Crystal; Symmetry; Functional; Largest atomic moment [μB]
Cu2Ga3O10; Cm, monoclinic; ML-r2SCAN+U+rVV10; 0.65
Mg7CuSbWAu14; P4mm, tetragonal; ML-r2SCAN; 0.97